Compound, Space group, Functional, Predicted band gap [eV]
Ca-Au-In compound CaAu₆In₂, #12, ML-HSE06, 0.00
tantalum vanadium oxide Ta₉VO₂₅, #82, ML-HSE06, 4.05
BiTe₂Cl₂, #12, ML-HSE06, 0.83
GeAsSe, #52, ML-HSE06+D3, 2.24
In₃Ag₄BiPt₄S₁₂, #19, an ML model of an optimally tuned hybrid with spin-orbit coupling, 1.30
Hg3AlS8, P2/m, ML-HSE06, 1.52
cesium potassium gallium bromide CsKGa₂Br₈, #148, ML-HSE06, 4.95
SrTiNiAgAs₂, #195, ML-HSE06, 0.03
sodium calcium hafnium oxide Na₂CaHf₃O₈, #166, ML-HSE06, 5.75
thallium copper oxide Tl₃CuO₂, #92, ML-GW (G0W0@r²SCAN), 1.24
silver manganese rhenium oxide AgMnRe₂O₈, #147, ML-HSE06, 0.09
tin nickel oxide SnNiO₃, #62, ML-HSE06, 2.89